Formula, Space group, Case, Functional, Remark, ε(0/1-) − Ev [eV]
Ra2MgGe2O7, "P-421m, No. 113", N_O center, ML-DFT-HSE06, further charges may be stable, 2.40
CaAgSbTe3, "P21/m, No. 11", Pa_Sb center, ML-r2SCAN+rVV10 with HSE06 band edges, further charges may be stable, 0.97
GaS, P-6m2, F on S's site, ML-DD-RSH-CAM, further charges may be stable, 1.67
Cs2ZnCoP2O8, "P2/m, No. 10", vanadium on the Co site, ML-r2SCAN with HSE06 band edges, further charges may be stable, 4.63
CaSn2O3, "Pnma, No. 62", V_Sn center, ML-r2SCAN with HSE06 band edges, further charges may be stable, 0.23
Y2Si2O7, C2/m, Zn on Y's site, ML-DD-RSH-CAM, further charges may be stable, 2.48
scandium pyrosilicate, "C2/m, No. 12", Mg_Sc center, ML-r2SCAN with HSE06 band edges, further charges may be stable, 1.56
Bi2In4S9, P-3c1, S on In's site, ML-r2SCAN with HSE06 band edges, further charges may be stable, 0.82